Estimated by a model fitted to DFT

- polar orthorhombic HfO2, complex of Al substituting for Hf and one Be atom in place of a host Hf atom at nearest-neighbour separation: ML-estimated HSE06 binding energy (attraction positive) for Al_Hf(0) + Be_Hf(+1) → Al_Hf–Be_Hf(+1) 1.37 eV
- 4H-SiC, interstitial Mn next to interstitial Mn: ML-estimated HSE06 binding energy of the +3 complex 0.22 eV
- alpha-quartz SiO2 (space group P3221), Cu_Si-V_O pair: ML-estimated HSE06 fixed-charge binding energy for Cu_Si(-3) + v_O(0) → Cu_Si–v_O(-3) 1.34 eV
- wurtzite GaN (space group P63mc), N_Ga-Y_Ga pair: ML-predicted HSE06 binding energy (positive if they attract) (Fermi level at the valence band's top) 0.69 eV
- zinc-blende InP (space group F-43m), Ta replacing an In atom paired with a P vacancy: ML-estimated HSE06 binding energy (positive if they attract) (between neutral defects) 1.26 eV
- hexagonal La2O3 (space group P-3m1), C substituting for La paired with a V_La vacancy: surrogate HSE06 charge-conserving binding energy for C_La(+1) + v_La(-1) → C_La–v_La(0) 0.82 eV
- rhombohedral LaAlO3 (space group R-3c), first-neighbour pair formed by the Mg_Al substitutional defect and Be substituting for Al: surrogate HSE06 binding energy (positive if they attract) (Fermi level at the conduction band's bottom) -0.08 eV
- Hf0.5Zr0.5O2 in hafnia's polar orthorhombic form, with Hf and Zr in alternate (001) planes, Al-on-Zr substitution immediately neighbouring a single S atom replacing O: ML-estimated HSE06 binding energy (Fermi level at the conduction band's bottom) 0.91 eV